Estimates, from a fitted model

# ML-estimated volume per atom [Å³]; ML-estimated bulk modulus [gigapascals]; ML-estimated Debye temperature [kelvins]; ML-estimated shear modulus μ [GPa]; ML-estimated polycrystalline Young's modulus [GPa]
WCs₂C₂S₅O₄ = 23 14.6 171 8.6 21.7
Ni4Bi4O9 [Pnma] = 13.1 97 297 47.7 123
Yb3O2F4 = 12.9 119 357 57 150
SnBSbO₄ = 14.5 44.3 314 28.8 70
Ba3Ag2Sn4S12 = 26 35.8 214 18.6 47.5
RbDyP₄O₁₂ = 13.9 47.1 393 28.9 69
Eu₆SrGe₇O₂₄ = 13.6 124 390 51 139
CoH₄C₆Br₂N₂ = 14.4 13.8 230 8.2 20.6
AuAlNd = 22 89 229 35.3 95
Mo₃Dy₂SO₁₃ [P2₁/c] = 15.1 59 321 28.1 73
SnNb₂O₇ = 12.4 148 476 72 188
TaBr₂O [C2] = 23 36.8 181 24.2 63
CrH5Hf5N5O3 = 9.9 177 438 91 227
CuPr₆Te₂ = 30 48.7 186 21.6 57
Ir₂Ga₂Ce = 18.5 143 207 38.8 109
V₃Ba = 21 50.0 202 20.4 52